Estimates, from a fitted model

# ML-estimated bulk modulus [GPa]; ML-estimated enthalpy of formation [eV/atom]; ML-estimated melting point [K]
V$_2$H$_6$AuC$_{10}$ | 25.7 0.10 735
SrNaV$_3$O$_9$ | 48.7 -2.6 1170
H$_3$SiCl | 6.8 -0.37 206
SnP$_2$H$_6$O$_{10}$ | 33.0 -1.7 744
FeBrO | 32.6 -1.3 1016
Al$_2$CuS$_4$ | 87 -1.1 1358
Bi$_{1.8}$As$_{0.2}$S$_3$ | 36.3 -0.30 971
Pr$_2$Lu$_4$O$_9$ | 154 -3.8 2457